cubic La6CoIrZn2 in Fm-3m, cubic
functional: ML-DFT (r2SCAN)
transverse sound velocity: 1.46 km s⁻¹

ZrTa3N4 in Pm-3m
functional: ML-DFT (r2SCAN)
transverse sound velocity: 3.20 km s⁻¹

SrYMg2 in P4/mmm
functional: ML-DFT (r2SCAN)
transverse sound velocity: 2.47 km s⁻¹

CaAl4VO8 in R3m
functional: ML-r2SCAN+U
transverse sound velocity: 4.47 km s⁻¹

monoclinic Sr3NbAs2O9 in P2, monoclinic
functional: ML-r2SCAN+U
transverse sound velocity: 2.67 km s⁻¹

trigonal La3CoBi2O9 in P-3m1, trigonal
functional: ML-r2SCAN+U
transverse sound velocity: 2.71 km s⁻¹

tetragonal BaSnCrGe2 in I-4m2, tetragonal
functional: ML-DFT (r2SCAN)
transverse sound velocity: 2.22 km s⁻¹

cubic Zr4Zn7Cu6 in Im-3m, cubic
functional: ML-DFT (r2SCAN)
transverse sound velocity: 2.74 km s⁻¹

NiPtAs in P4/nmm
functional: ML-DFT (r2SCAN)
transverse sound velocity: 1.46 km s⁻¹

Ba6ZnIn2Sn12Au9 in P4/mmm
functional: ML-DFT (r2SCAN)
transverse sound velocity: 1.53 km s⁻¹

rhombohedral V7Zn in R-3m, rhombohedral
functional: ML-DFT (r2SCAN)
transverse sound velocity: 2.76 km s⁻¹

tetragonal Ni9Mg2Au in P4/mmm, tetragonal
functional: ML-DFT (r2SCAN)
transverse sound velocity: 2.90 km s⁻¹

orthorhombic Au2La in Cmcm, orthorhombic
functional: ML-DFT (r2SCAN)
transverse sound velocity: 1.24 km s⁻¹

tetragonal La2Ni4RuP3 in P-4m2, tetragonal
functional: ML-DFT (r2SCAN)
transverse sound velocity: 2.88 km s⁻¹

orthorhombic Ba3PdAg2 in Pnma, orthorhombic
functional: ML-DFT (r2SCAN)
transverse sound velocity: 1.38 km s⁻¹

monoclinic C11H14Cl3NO6 in P2_1, monoclinic
functional: ML-r2SCAN+rVV10
transverse sound velocity: 1.89 km s⁻¹